Estimates, from a fitted model

Table. ML-estimated lattice thermal conductivity κ_L [W m⁻¹ K⁻¹].
As6RuPt (Im-3) = 6.0
MgNa4P2 = 1.5
HoP3N6 = 10
ZnCuAs = 1.8
AgNdS3Sr = 1.7
BaSe0.48Te0.52 = 4.6
LuPtSn = 4.1
SiAsTe3 = 1.0
Si8P3Pt13 = 2.2
MgInGaSe4 = 3.7
NiPdSn = 2.1
Sr3O = 2.1
RuGe0.18Sb2Te0.82 = 1.3
CeZn2As2 = 3.3
MgTiSb2Ru2 (F-43m, #216) = 3.1
Zr5O7Pd9 = 3.8